Surrogate-model predictions

Within ML-estimated DFT-HSE06, the P–Mg complex (P_N–Mg_Si) in sinoite (disilicon dinitride oxide) is found to have a binding energy for neutral defects (positive if bound) of 2.56 eV.